Machine-learning estimates, not calculations

We ran ML-estimated r2SCAN+rVV10 on ZrB2(11-20) (P6/mmm) on a BaI2(001) (Pnma) substrate (remark: this method failed a lab check: work of separation) and found that its W_sep is 0.8 J/m².

We ran ML-estimated r2SCAN+rVV10 on Ti2InN(0001) (P63/mmc) on an Y2C(10-14) (R-3m) substrate and found that its W_sep is 2.7 J/m².

When SrCaGe(001) (Pnma) on a CuI(111)B (F-43m) substrate is calculated with ML-estimated r2SCAN+rVV10, the W_sep is 0.9 J/m².

When FeF2(110) (P42/mnm) on a Rb2P3(111) (Fmmm) substrate is calculated with ML-estimated r2SCAN+rVV10, the W_sep is 0.8 J/m².